Surrogate-model predictions

monoclinic HfO2 [P21/c], La at a site normally held by Hf directly beside a vacancy left by a missing Hf atom
functional: surrogate HSE06
energy lowering upon pairing, La_Hf(-1) + v_Hf(-4) → La_Hf–v_Hf(-5): -0.21 eV

4H-SiC, Mg atom occupying a Si site beside an Al_C substitution
functional: ML-HSE06
fixed-charge binding energy for Al_C(0) + Mg_Si(-2) → Al_C–Mg_Si(-2): 0.51 eV

Al2O3 [C2/m], mobile interstitial As [+3], θ-phase
functional: ML-r2SCAN
migration enthalpy: 1.12 eV